Formula, Method, Remark, Formation energy per atom [eV/atom]
amorphous Ta oxynitride with 28% N, ML-r2SCAN+rVV10, a learned potential made the glass, -2.52
"melt-quenched amorphous Fe–La–B (55 at.% Fe, 13 at.% La and 32 at.% B)", ML-r2SCAN, a learned potential made the glass, 0.01
"glassy Al-Si-Y-O-N (cation ratio Al:Si:Y = 43:29:28, N/(N+O) = 0.2)", ML-r2SCAN+rVV10, a learned potential made the glass, -2.93
"glassy Bi–Sn–Se (24 at.% Bi, 6 at.% Sn and 70 at.% Se)", ML-r2SCAN+rVV10, a learned potential made the glass, -0.19
"glassy Si-Mg-Sn-O-N (cation ratio Si:Mg:Sn = 66:23:11, N/(N+O) = 0.72)", ML-r2SCAN+rVV10, a learned potential made the glass, -1.50
amorphous Al49Zn40Sb11 oxide, ML-r2SCAN+rVV10, a learned potential made the glass, -2.43
"melt-quenched amorphous Ti–Fe–B (80 at.% Ti, 11 at.% Fe and 9 at.% B)", ML-r2SCAN, a learned potential made the glass, -0.01
glassy tin silicon oxide (Si/(Sn+Si) = 0.37), ML-r2SCAN+rVV10, a learned potential made the glass, -2.13
amorphous Hf74P26 oxide, ML-r2SCAN+rVV10, a learned potential made the glass, -3.38
glassy InZnGaSnOx (In:Zn:Ga:Sn = 51:25:13:11), ML-r2SCAN+rVV10, a learned potential made the glass, -1.76
"glassy Si-La-O-N (cation ratio Si:La = 93:7, N/(N+O) = 0.48)", ML-r2SCAN+rVV10, a learned potential made the glass, -2.02
"glassy Mo–Ge–B (59 at.% Mo, 17 at.% Ge and 24 at.% B)", ML-r2SCAN, a learned potential made the glass, 0.02
amorphous Au77Hf23 oxide, ML-r2SCAN+rVV10, a learned potential made the glass, -1.48
"glassy In–Ge–Se (48 at.% In, 21 at.% Ge and 31 at.% Se)", ML-r2SCAN+rVV10, a learned potential made the glass, -0.26
"glassy La–Ga–H (80 at.% La, 11 at.% Ga and 9 at.% H, ρ = 2.336 g/cm³)", ML-r2SCAN+rVV10, a learned potential made the glass, -0.10
glassy In-Zn-Sn-O (cation ratio In:Zn:Sn = 62:31:7), ML-r2SCAN+rVV10, a learned potential made the glass, -1.71
amorphous Zn58Ge24W11Si7 oxide, ML-r2SCAN+rVV10, a learned potential made the glass, -1.86
"glassy Zn–Si–Sb–S (52 at.% Zn, 5 at.% Si, 6 at.% Sb and 37 at.% S)", ML-r2SCAN+rVV10, a learned potential made the glass, -0.54
"glassy Hf-Al-O-N (cation ratio Hf:Al = 74:26, N/(N+O) = 0.33)", ML-r2SCAN+rVV10, a learned potential made the glass, -2.91
"glassy La–Te–Se (2 at.% La, 94 at.% Te and 4 at.% Se)", ML-r2SCAN+rVV10, a learned potential made the glass, 0.08
glassy SnZnAlInOx (Sn:Zn:Al:In = 44:25:18:13), ML-r2SCAN+rVV10, a learned potential made the glass, -1.97
"glassy B-La-Si-O-N (cation ratio B:La:Si = 57:22:21, N/(N+O) = 0.14)", ML-r2SCAN+rVV10, a learned potential made the glass, -2.67
amorphous Al61C39 oxide, ML-r2SCAN+rVV10, a learned potential made the glass, -2.80
"glassy B-Si-O-N (cation ratio B:Si = 61:39, N/(N+O) = 0.41)", ML-r2SCAN+rVV10, a learned potential made the glass, -1.91